Estimates, from a fitted model

Columns: ML-estimated C33 [gigapascals]; ML-estimated atomic volume Ω [Å³]; ML-estimated thermal conductivity [W m⁻¹ K⁻¹]
As2O 49.2 20 5.2
Pd0.1In0.9 70 24 37
Zn0.0284Mg0.0066Zr0.035Al0.93N 341 10.7 17
Li3LuPtF10 95 11.3 1.5
F2 11.0 15.2 2.3
Zr0.99Ba0.01O2 265 11.6 7.0
CsLiSeO4 46.5 17.9 1.3
Ni0.05Zn0.95F2 184 11.5 5.6
Mg0.056Hf0.056Ga0.6216Al0.2664N (space group P6_3mc) 327 11.5 10
Mn5GeB2 238 10.6 10
In0.9Sc0.1N 220 15.2 21
Si6H12S6O24 72 10.7 3.1
TiP2 (space group P6/mmm) 297 14.4 14
ordered Na0.5Rb0.5O 75 16.8 1.3